ML estimates for possibly hypothetical materials

Within ML-r2SCAN, Sb4Ir5Pt in P4/mmm is found to have a bulk modulus of 198 GPa.
Within ML-r2SCAN shifted to the HSE06 gap+SOC, SrCaCdBiAs in Cmc21, No. 36 is found to have a refractive index n (λ → ∞) of 3.5.
SrZr2Co3 in P4/mmm, No. 123 was studied in ML-r2SCAN, where its spectral position of the reflectivity minimum equals 540 nm.
Ba2FeSnSe6 in Fm-3m was studied in ML-r2SCAN+U, where its ε″(633 nm) equals 5.